Surrogate-model predictions

compound  functional  work of separation [J/m²]
P6222 NbSi2(10-10) on Pm-3m NbIr3(110)  estimated r²SCAN+rVV10  5.59